Estimates, from a fitted model

For each compound: ML-estimated static dielectric constant; ML-estimated shear modulus [gigapascals]
SrHf0.1Ti0.9O3 is 273 107
Sr2Mg0.97Cu0.03WO6 is 18.6 77
Ga1.96In0.04S3 is 9.7 24.7
Cl3Tl is 9.1 6.1
Cs4Ni3O15Sb3 is 9.0 25.7
CaNa2S12V4 is 10.5 16.5
Ca4Dy3O10Y is 18.7 67
La0.6Y1.4O3 [Ia-3] is 13.4 59